Estimated by a model fitted to DFT

Task: estimate the ML-r²SCAN+rVV10 result for I41/amd WB(001) on I-42d SiO2(110) (remark: this method failed a lab check: work of separation).
Answer: separation work 1.55 J/m2

Q: What does ML-r²SCAN+rVV10 give for CsPbBr3(110) [Pm-3m] grown on Sr2Nb2O7(010) [Cmc2_1]?
A: The separation work is 0.42 J/m2.

Q: What does ML-r²SCAN+rVV10 give for LuNiSb(110) [F-43m] grown on NaI(100) [Fm-3m]?
A: The separation work is 0.5 J/m2.

Q: What does ML-r²SCAN+rVV10 give for MnPd(001) [P4/mmm] grown on MgB2(10-11) [P6/mmm]?
A: The separation work is 3.23 J/m2.

Task: estimate the ML-r²SCAN+rVV10 result for I4/mcm Zr2Ni(110) on Fd-3m ZrMo2(111).
Answer: separation work 5.4 J/m2

Q: What does ML-r²SCAN+rVV10 give for AgScO2(0001) [R-3m] grown on Tm2O2S(0001) [P-3m1]?
A: The separation work is 1.03 J/m2.

Q: What does ML-r²SCAN+rVV10 give for P63/mmc Ti3Al(10-10) on Pm-3m LiTl(110)?
A: The separation work is 2.19 J/m2.

Q: What does ML-r²SCAN+rVV10 give for MnIr(110) [P4/mmm] grown on TaRu(101) [P4/mmm]?
A: The separation work is 4.8 J/m2.

Task: estimate the ML-r²SCAN+rVV10 result for As2Te3(100) [C2/m] grown on PrOI(001) [P4/nmm].
Answer: separation work 0.16 J/m2

Task: estimate the ML-r²SCAN+rVV10 result for V(110) on MgSiN2(100) (β-NaFeO2 structure) (remark: this method failed its lab check).
Answer: ideal work of separation (W_sep) 2.97 J/m2

Q: What does ML-r²SCAN+rVV10 give for Ta3B2(111) [P4/mbm] grown on NiS(02-21) [R3m]?
A: The separation work is 3.82 J/m2.

Task: estimate the ML-r²SCAN+rVV10 result for NbPd3(112) [I4/mmm] grown on GaF3(0001) [R-3c] (remark: this method failed a lab check: work of separation).
Answer: separation work 1.97 J/m2

Q: What does ML-r²SCAN+rVV10 give for R-3m RbHoS2(0001) on R-3m MgAl2Se4(0001)?
A: The separation work is 0.18 J/m2.

Task: estimate the ML-r²SCAN+rVV10 result for Nb3Ge(100) [Pm-3n] grown on PrOBr(001) [P4/nmm] (remark: this method failed a lab check: work of separation).
Answer: separation work 0.58 J/m2

Q: What does ML-r²SCAN+rVV10 give for NbAs(001) [I4_1md] grown on Nb(110) [Im-3m]?
A: The separation work is 4.76 J/m2.

Q: What does ML-r²SCAN+rVV10 give for SrPd2(111) [Fd-3m] grown on SrMg2Bi2(0001) [P-3m1] (remark: this method failed a lab check: work of separation)?
A: The separation work is 1.34 J/m2.

Task: estimate the ML-r²SCAN+rVV10 result for P-3m1 PdTe2(0001) on P-3m1 MgCl2(0001) (remark: this method failed a lab check: work of separation).
Answer: separation work 0.17 J/m2

Q: What does ML-r²SCAN+rVV10 give for Cr5B3(112) [I4/mcm] grown on TiAl(101) [P4/mmm]?
A: The separation work is 4.66 J/m2.

Task: estimate the ML-r²SCAN+rVV10 result for CoAl(110) [Pm-3m] grown on TlBiS2(0001) [R-3m] (remark: this method failed a lab check: work of separation).
Answer: separation work 0.78 J/m2

Task: estimate the ML-r²SCAN+rVV10 result for CuS(0001) [P6_3/mmc] grown on Na3P(10-10) [P6_3/mmc] (remark: this method failed a lab check: work of separation).
Answer: separation work 0.84 J/m2

Task: estimate the ML-r²SCAN+rVV10 result for Pb2OClF(010) [Cmme] grown on CdSe(110) [F-43m].
Answer: separation work 0.35 J/m2

Q: What does ML-r²SCAN+rVV10 give for LaScO3(100) [Pnma] grown on Cu3NbS4(110) [P-43m]?
A: The separation work is 0.98 J/m2.

Q: What does ML-r²SCAN+rVV10 give for Pm-3m Ti3AlC(100) on Pm-3m YbPd(111)?
A: The separation work is 3.05 J/m2.

Task: estimate the ML-r²SCAN+rVV10 result for Mo3Ge(110) [Pm-3n] grown on Cs2SnCl6(110) [Fm-3m] (remark: this method failed a lab check: work of separation).
Answer: separation work 1.41 J/m2